Properties predicted by machine learning for possibly hypothetical materials (not first-principles results):

Q: What does ML-r²SCAN and r²SCAN+rVV10 give for Sr3Y2P4 [P2]?
A: The clamped-ion dielectric permittivity ε(∞) is 9.